Estimates, from a fitted model

# ML-estimated formation enthalpy [eV/atom]; ML-estimated bulk modulus B [GPa]; ML-estimated characteristic Debye temperature [kelvin]; ML-estimated thermal conductivity [W/(m K)]
Nb₄N₃.₈S₀.₈O₀.₄₈: -1.29 233 500 11
NaNi₄As₃O₁₂: -1.53 117 500 4.2
SbZrBr: -1.11 27.7 190 2.7
Y₅Si₄: -0.85 81 370 2.2
SiI₂: -0.34 14.5 130 1.9
TeSb: -0.12 38.0 170 1.0
BaMg(SiO₃)₂: -3.32 80 470 2.5
Li₃BeCl₃O₁₃: -0.85 25.0 360 1.8
BaF₄LiOSc: -3.86 65 380 2.4
ErFeS₃: -1.45 76 300 1.7
FeP₃: -0.41 144 660 18
RuB₃: -0.25 274 790 58
ZnH₄(FO)₂: -1.58 32.6 370 2.0
Dy3ZnH5O5: -2.14 91 380 2.0
Ir₀.₆₃Si₀.₃₇: -0.56 277 300 13
YO₃Rh: -2.50 195 470 5.5
Ta₈Mo: -0.05 202 270 37
LiSi₃: -0.08 68 540 9
CuMo: 0.10 204 410 61
ZnAl (Fd-3m): -0.07 80 340 110
Al₄SiS₄: -0.99 50 410 3.1
GaV: -0.30 145 440 19
Ga₂PdSe: -0.53 82 250 14
Ta₃Ir: -0.47 274 330 26